Approximate values: calculated results with some random noise added.

The shift of the band offsets (AlN less GaN) obtained with approximate r²SCAN for the Sb-on-N substitutional defect at the interface of AlN on (0001)-oriented GaN (0.71×10¹⁴ atoms/cm²) is about -0.1 eV.
We consider Pb_Ge or Pb_Si at the Ge/Si₀.₂₅Ge₀.₇₅(001) heterointerface (1.59×10¹⁴ atoms/cm²) (remark: the alloy is an ordered stand-in), for which the approximate HSE shift of the band offsets (Ge less Si0.25Ge0.75) is about 0.0 eV.
Turning to the In₀.₂₅Ga₀.₇₅As/GaAs(001) heterojunction with an interfacial H interstitial (1.56×10¹⁴ atoms/cm²), the approximate r²SCAN shift of the band offsets (In0.25Ga0.75As less GaAs) amounts to -0.04 eV.
As for the As-on-N substitutional defect at the interface of In₀.₂₅Ga₀.₇₅N on (0001)-oriented GaN (2.85×10¹⁴ atoms/cm²), the shift of the band offsets (In0.25Ga0.75N less GaN) with approximate r²SCAN comes out at about -0.1 eV.
This section concerns the Sb-on-As substitutional defect at the interface of In₀.₂₅Ga₀.₇₅As on (001)-oriented GaAs (1.56×10¹⁴ atoms/cm²), whose shift of the band offsets (In0.25Ga0.75As less GaAs) in approximate r²SCAN is about 0.0 eV.
Our approximate HSE estimate of the shift of the band offsets (In0.5Al0.5As less InP) for bismuth substituted for arsenic or phosphorus at the interface between In₀.₅Al₀.₅As and the InP(001) substrate (1.43×10¹⁴ atoms/cm²) is about -0.01 eV.
Within the approximate HSE approximation, the shift of the band offsets (Si0.5Ge0.5 less Si) for N in place of Ge or Si at the interface of Si0.5Ge0.5 on Si(001) (1.69×10¹⁴ per cm²) (remark: another sort of site lies lower; the alloy is an ordered stand-in) takes the value 0.03 eV.
Applied to O as an interstitial at the interface of Si0.75Ge0.25 on Si(001) (0.84×10¹⁴ per cm²) (remark: the alloy is an ordered stand-in; a nearly equal site gives another shift), approximate r²SCAN gives the shift of the band offsets (Si0.75Ge0.25 less Si) as 0.03 eV.
Going by approximate HSE, the shift of the band offsets (Si less Si0.75Ge0.25) for the O interstitial at the interface between the Si layer and the underlying Si₀.₇₅Ge₀.₂₅(001) (1.66×10¹⁴ atoms/cm²) (remark: the alloy is an ordered stand-in; a nearly equal site gives another shift) should be about -0.1 eV.
The shift of the band offsets (GaAs less Ge) obtained with approximate r²SCAN for tin occupying the germanium site at the interface of GaAs grown on (001)-oriented germanium (0.78×10¹⁴ atoms/cm²) is -0.01 eV.
System: iron substituted for gallium or indium at the interface between In₀.₅Ga₀.₅As and the InP(001) substrate (1.43×10¹⁴ atoms/cm²); functional: approximate HSE; shift of the band offsets (In0.5Ga0.5As less InP): about 0.01 eV.
For Sc in place of Al or In at the interface of In0.5Al0.5As on InP(001) (0.72×10¹⁴ per cm²), we find the approximate r²SCAN shift of the band offsets (In0.5Al0.5As less InP) to be 0.0 eV.
We consider the Bi-on-As substitutional defect at the interface of In₀.₅Al₀.₅As on (001)-oriented In₀.₅Ga₀.₅As (0.72×10¹⁴ atoms/cm²), for which the approximate r²SCAN shift of the band offsets (In0.5Al0.5As less In0.5Ga0.5As) is 0.01 eV.
The approximate HSE value of the shift of the band offsets (InAs less GaSb) for the Sc-on-Ga substitutional defect at the interface of InAs on (001)-oriented GaSb (1.33×10¹⁴ atoms/cm²) is -0.02 eV.
The approximate r²SCAN shift of the band offsets (GaAs less Ge) for silicon occupying the germanium site at the interface of GaAs grown on (110)-oriented germanium (0.73×10¹⁴ atoms/cm²) is 0.0 eV.
